Approximate values: calculated results with some random noise added.

Within the approximate HSE06 approximation, the binding energy (positive if they attract) (Lu_Hf(+1) + Mg_Hf(+1) → Lu_Hf–Mg_Hf(+2)) for the complex formed by magnesium on the hafnium site and lutetium on the hafnium site in m-HfO2 (remark: the host may rearrange around Lu_Hf–Mg_Hf(+2); the host may rearrange around Mg_Hf(+1)) takes the value about 0.5 eV.
Result for the complex formed by nitrogen on the oxygen site and calcium on the gallium site in β-Ga2O3 (C2/m), approximate PBE0 level, binding energy (positive if they attract) (Ca_Ga(-1) + N_O(-1) → Ca_Ga–N_O(-2)): about -1.17 eV.
The table lists the approximate HSE06 binding energy (positive if they attract) (C_Si(0) + v_Si(-2) → C_Si–v_Si(-2)) for the complex formed by a vacant silicon site and a carbon-on-silicon antisite defect in 4H-SiC (remark: C_Si–v_Si can rearrange into a lower defect; v_Si can rearrange into a lower defect) as about 0.2 eV.
If approximate r²SCAN is used for B on Ga's site next to interstitial N in wurtzite GaN (P63mc), the resulting binding energy (positive if they attract) (B_Ga(0) + N_i(0) → B_Ga–N_i(0)) is about 2.0 eV.
Based on approximate PBE0, the binding energy (positive if they attract) (F_O(0) + F_O(0) → F_O–F_O(0)) for the complex formed by fluorine on the oxygen site and fluorine on the oxygen site in monoclinic ZrO2 is estimated at about 0.02 eV.
The binding energy (positive if they attract) (La_Hf(-1) + Si_Hf(0) → La_Hf–Si_Hf(-1)) for La on Hf's site next to Si on Hf's site in HfSiO4 (I41/amd), according to approximate HSE06, is about 0.47 eV.
Next is the complex formed by a fluorine interstitial defect and sulfur on the oxygen site in alpha-quartz SiO2 (P3221) (remark: F_i can rearrange into a lower defect), where approximate HSE06 puts the binding energy (positive if they attract) (S_O(0) + F_i(0) → S_O–F_i(0)) at 2.1 eV.
In the approximate r²SCAN description of the complex formed by a substitutional antimony dopant and a substitutional germanium dopant in Si, the binding energy (positive if they attract) (Ge_Si(0) + Sb_Si(+1) → Ge_Si–Sb_Si(+1)) is 0.0 eV.
Method: approximate HSE06; property: binding energy (positive if they attract) (Fermi level at the conduction band's bottom); structure: the complex formed by lanthanum on the hafnium site and lanthanum on the hafnium site in ordered Hf0.5Zr0.5O2 (Pc, modeled as an ordered alloy) (remark: La_Hf–La_Hf(-2) can rearrange into a lower defect; La_Hf–La_Hf can rearrange into a lower defect); value: about -0.5 eV.
We consider B on Al's site next to C on N's site in wurtzite AlN (P63mc), for which the approximate HSE06 binding energy (positive if they attract) (B_Al(+1) + C_N(+1) → B_Al–C_N(+2)) is about 2.1 eV.
For the complex formed by tungsten on the hafnium site and silicon on the hafnium site in monoclinic HfO2, we find the approximate PBE0 binding energy (positive if they attract) (Si_Hf(0) + W_Hf(0) → Si_Hf–W_Hf(0)) to be 0.08 eV.
